Surrogate-model predictions

Crystal & Theory & Remark & Result \\
\hline
P6/mmm YbSi2(10-11) on I-42d CuInTe2(110) & estimated r2SCAN+rVV10 & this method failed a lab check: work of separation & interface separation energy 0.87 J m-2 \\
Ru$_5$Si$_3$(100)/Au(111) interface & estimated r2SCAN+rVV10 & - & interface separation energy 2.96 J m-2 \\
Nb$_3$B$_2$(110)/TiSi$_2$(010) [Fddd] interface & estimated r2SCAN+rVV10 & - & interface separation energy 3.52 J m-2 \\
wolframite-structured MgWO$_4$(010) covered by TiAl(101) & estimated r2SCAN+rVV10 & this method failed a lab check: a work of adhesion's change between two substrates & work of interfacial separation per unit area 1.44 J m-2 \\
P63/mmc AlTi4N3(0001) on C2/c ZrMo2O8(20-1) & estimated r2SCAN+rVV10 & this method failed a lab check: work of separation & interface separation energy 4.41 J m-2 \\
ScTaO$_4$(010)/BeSiN$_2$(010) interface & estimated r2SCAN+rVV10 & - & interface separation energy 2.59 J m-2 \\
LaRh$_2$(100)/TiSe(10$\bar{1}$0) interface & estimated r2SCAN+rVV10 & - & interface separation energy 2.11 J m-2 \\
Pm-3m TbHg(110) on Fm-3m NaCl(100) & estimated r2SCAN+rVV10 & this method failed a lab check: work of separation & interface separation energy 0.41 J m-2 \\
ferroelectric orthorhombic ZrO$_2$(110)/AlO$_2$H(100) interface & estimated r2SCAN+rVV10 & - & interface separation energy 1.52 J m-2 \\
rhombohedral Al$_2$O$_3$(01$\bar{1}$2)/rhombohedral Ga$_2$O$_3$(10$\bar{1}$1) interface & estimated r2SCAN+rVV10 & - & interface separation energy 2.18 J m-2 \\
CoAl(110) on BaO-ended BaTiO3(001) (cubic perovskite structure) & estimated r2SCAN+rVV10 & this method failed a lab check: a work of adhesion's change between two substrates & work of interfacial separation per unit area 0.81 J m-2 \\
NbRh$_3$(100)/Ta$_2$C(0001) interface & estimated r2SCAN+rVV10 & - & interface separation energy 6.15 J m-2 \\
PdCoO$_2$(01$\bar{1}$2)/MnBi(10$\bar{1}$0) interface & estimated r2SCAN+rVV10 & - & interface separation energy 1.77 J m-2 \\
P21/c Co2Al9(001) on Im-3m Ta(110) & estimated r2SCAN+rVV10 & - & interface separation energy 4.28 J m-2 \\
Pm-3m KMgF3(100) on P-62m SrP(10-10) & estimated r2SCAN+rVV10 & - & interface separation energy 0.82 J m-2 \\
RuAl(110)/LaB$_6$(111) interface & estimated r2SCAN+rVV10 & - & interface separation energy 2.73 J m-2 \\
Ti$_5$Si$_4$(001)/BaSnO$_3$(100) interface & estimated r2SCAN+rVV10 & this method failed a lab check: work of separation & interface separation energy 2.8 J m-2 \\
MnAl(001)/Zn$_3$P$_2$(001) interface & estimated r2SCAN+rVV10 & this method failed a lab check: work of separation & interface separation energy 2 J m-2 \\
NiSb$_2$(010)/As$_2$Te$_3$(001) interface & estimated r2SCAN+rVV10 & this method failed a lab check: work of separation & interface separation energy 0.45 J m-2 \\
Rh$_2$S$_3$(100)/Cu$_2$O(110) interface & estimated r2SCAN+rVV10 & - & interface separation energy 1.47 J m-2 \\
ZrO2-terminated cubic perovskite-structured BaZrO$_3$(001) covered by Ni(001) & estimated r2SCAN+rVV10 & this method failed a lab check: a work of adhesion's change between two substrates & work of interfacial separation per unit area 1.65 J m-2 \\
FeP$_2$(101)/cubic SrZrO$_3$(100) interface & estimated r2SCAN+rVV10 & - & interface separation energy 1.8 J m-2 \\
NiAs(10$\bar{1}$1)/CaTi$_2$O$_4$(010) interface & estimated r2SCAN+rVV10 & - & interface separation energy 2.11 J m-2 \\
MgGeAs$_2$(100)/monoclinic Ga$_2$O$_3$(100) interface & estimated r2SCAN+rVV10 & - & interface separation energy 0.55 J m-2 \\